Estimates for ideal, clean interfaces

Formula	Method	Remark	Separation work [J m⁻²]
cubic Cu3Au (111)/cubic K2O (111) interface	ML-predicted r2SCAN+rVV10	this method failed a lab check: work of separation	0.62
C2/m NbSb2(001) on P-3m1 Ba3MgNb2O9(11-20)	ML-predicted r2SCAN+rVV10	this method failed a lab check: work of separation	1.6